Estimates, from a fitted model

For each compound: ML-estimated formation enthalpy [eV/atom]; ML-estimated melting temperature [K]
ZrFeS2Cl14 | -0.96, 452
SnCd2 | -0.01, 522
NaAuBr4 | -0.74, 474
P21/m MnSe3 | -0.48, 968
K4BaMo3O12 | -2.35, 1172
TlNi3Cl7 | -1.05, 870
GeAg2O3 | -1.01, 1026
Al13Ir5 | -0.75, 1781
Hg3RuBr9 | -0.55, 545
IrAl3 | -0.70, 1780
Ag2SiO4 (Fddd, No. 70) | -1.39, 1163
Ca4Al23Ni6 | -0.43, 1281
K2TaF6 | -3.30, 948
Bi3Cu5 | 0.07, 808
Sr3SbP3O | -1.41, 1456
aluminum monobromide (AlBr) (Pm-3m, No. 221) | -0.85, 710